Neural-network predictions for known or invented materials (not simulated directly)

According to ML-r2SCAN+rVV10, Tl4Rh3YS8 (R-3m) has a formation energy with SOC of -0.8 eV per atom.
At the ML-r2SCAN+rVV10 level, Hg3Bi2P4 (P-1) shows a formation energy with SOC of 0.1 eV per atom.
According to ML-DFT-r2SCAN, YHf$_{2}$In$_{4}$ (I4/mmm, tetragonal) has a formation energy with SOC of -0.4 eV per atom.
At the ML-DFT-r2SCAN level, Sr$_{2}$Ca$_{3}$InSn (P-3m1, trigonal) shows a formation energy with SOC of -0.5 eV per atom.